Rough figures, taken from calculations and perturbed at random

ferroelectric orthorhombic HfO2, interstitial hydrogen atom adjacent to a strontium substitutional on hafnium (H_i–Sr_Hf) | approximate HSE06 | binding energy Eb for (Sr_Hf–H_i)′ from Sr_Hf′′ + H_i• (> 0 is attractive): 0.14 eV
3C-SiC, diffusion of silicon-site arsenic via silicon vacancies, net charge 0, unpaired electrons: 1 | approximate r²SCAN | migration barrier for 3D percolation: 3.93 eV
AlN, magnesium substitutional on aluminum adjacent to a gallium substitutional on aluminum (MgAl–GaAl) | approximate HSE06 | (-/0) CTL above the VBM: 0.56 eV
GaN, gallium monovacancy adjacent to an indium substitutional on gallium (VGa–InGa) | approximate HSE06 (remark: In_Ga–v_Ga can rearrange into a lower defect) | binding energy Eb for (In_Ga–V_Ga)′′ from In_Ga× + V_Ga′′ (> 0 is attractive): 0.28 eV
diamond cubic Si in Fd-3m, Ge on Si's site next to Se on Si's site | approximate HSE06 | (+/2+) CTL above the VBM: 0.51 eV
corundum Al2O3, diffusion of oxygen-site nitrogen via oxygen vacancies, singly negative | approximate r²SCAN (remark: At the highest saddle the closed shell isn't the lowest electronic state) | migration barrier for 3D percolation: 5.08 eV
HfZrO4 in Pc, no. 7, oxygen monovacancy adjacent to a lanthanum substitutional on hafnium (VO–LaHf), ordered alloy phase | approximate HSE06 | binding energy Eb for neutral defects (> 0 is attractive): 4.25 eV